Estimates, from a fitted model

Columns: ML-estimated band gap E_g [electron volts]; ML-estimated energy of formation [eV per atom]; ML-estimated θ_D [kelvin]
Pr3GeSe2N3 is 1.97 -1.55 290
B2Mo5Br9 is 1.89 -0.66 160
Ge0.01Mn0.99Te is 1.60 -0.55 190
ytterbium zinc indium selenide Yb2ZnIn2Se7 is 1.60 -1.23 190
Rb3In3SiMo6O26 is 3.83 -2.11 270
Ba3SnSe8Ga2 is 2.00 -1.43 190
Ba2Mn3P0.15As1.85O2 is 0.89 -1.58 250
FeBi(SO3)3 is 2.61 -1.41 320